Machine-learning estimates, not calculations

the P42/mnm GeO2(101)/Fm-3m Mg2Si(111) interface was studied in ML-r²SCAN+rVV10, where its interface separation energy equals 1.74 J/m^2.

the I-42d CuGaS2(110)/Fm-3m Li2Se(110) interface was studied in ML-r²SCAN+rVV10, where its interface separation energy equals 0.45 J/m^2.

the P63/mmc Re(0001)/Imm2 Cu2GeTe3(101) interface was studied in ML-r²SCAN+rVV10, where its interface separation energy equals 2.44 J/m^2.

Within ML-r²SCAN+rVV10, the I41/amd WB(001)/R-3m KNdTe2(10-14) interface (remark: this method failed a lab check: work of separation) is found to have an interface separation energy of 1.03 J/m^2.

Within ML-r²SCAN+rVV10, the Fm-3m Co(100)/Pna21 ZnSiN2(010) interface (remark: this method failed a lab check: work of separation) is found to have an interface separation energy of 2.45 J/m^2.

Within ML-r²SCAN+rVV10, the P2/c MgWO4(010)/I41/a SrWO4(101) interface is found to have an interface separation energy of 0.66 J/m^2.

the Fm-3m Co2MnSn(100)/P63/mmc Co(0001) interface was studied in ML-r²SCAN+rVV10, where its interface separation energy equals 4.39 J/m^2.

P4/nmm CuMnAs(100) on Fm-3m LuS(100) was studied in ML-r²SCAN+rVV10, where its interface separation energy equals 1.58 J/m^2.

the R-3m Ti5Al2C3(0001)/Pm-3m Cu3Au(100) interface was studied in ML-r²SCAN+rVV10, where its interface separation energy equals 4.25 J/m^2.

Cmcm InI(001) on I-42m Cu2ZnGeS4(110) was studied in ML-r²SCAN+rVV10, where its interface separation energy equals 0.55 J/m^2.

the Pa-3 PdAs2(111)/Fm-3m Na2Se(111) interface was studied in ML-r²SCAN+rVV10 (remark: this method failed a lab check: work of separation), where its interface separation energy equals 0.57 J/m^2.

Within ML-r²SCAN+rVV10, the P4/nmm CaHCl(001)/Pnma BiCuS2(001) interface is found to have an interface separation energy of 0.29 J/m^2.

Within ML-r²SCAN+rVV10, Pm-3m LaCd(100) on I4/mmm Ba2ZrS4(001) (remark: this method failed a lab check: work of separation) is found to have an interface separation energy of 1.13 J/m^2.

Within ML-r²SCAN+rVV10, the Fddd TiSi2(010)/R-3m RbLaS2(0001) interface (remark: this method failed a lab check: work of separation) is found to have an interface separation energy of 0.33 J/m^2.

the Cmmm Nb5B6(010)/P4/mmm TiAl(001) interface was studied in ML-r²SCAN+rVV10, where its interface separation energy equals 4.48 J/m^2.

the P-3m1 TiTe2(0001)/Pnma PdSi(101) interface was studied in ML-r²SCAN+rVV10, where its interface separation energy equals 0.88 J/m^2.